Machine-learning estimates, not calculations

At the surrogate DFT-HSE06 level, Sc on Hf's site next to interstitial Li in HfO2 in Pca21 (remark: shallow levels aren't counted) shows a (0/2-) defect level below the bottom of the conduction band of 0.37 eV.